Estimates, from a fitted model

Columns: ML-estimated a lattice parameter [Å]; ML-estimated thermal conductivity [W m⁻¹ K⁻¹]; ML-estimated Young's modulus [GPa]; ML-estimated enthalpy of formation ΔH_f [eV/atom]; ML-estimated highest phonon frequency [cm⁻¹]
P6$_{3}$/mmc Mg$_{0.99}$Li$_{0.01}$: 3.606 131 45.1 -0.02 280
P6$_{3}$/mmc Ta$_{2}$AlPd$_{3}$: 5.187 12.3 197 -0.48 340
P63/mcm Ti5.061Ge2.477Al0.0924Ga0.3696: 7.91 5.9 201 -0.67 390
P2$_{1}$3 AuGaHg: 6.79 26.9 57 -0.13 170
P4/nmm Mg$_{2}$NaAlSi$_{2}$: 4.318 3.31 69 -0.22 370
P63mc Zn0.91Mg0.09O: 3.358 14.3 115 -1.91 590
I4/mcm NaTaPdS$_{4}$: 8.34 1.69 36.8 -0.95 440
Fm-3m Zn$_{2}$Si: 6.125 12.2 121 -0.05 250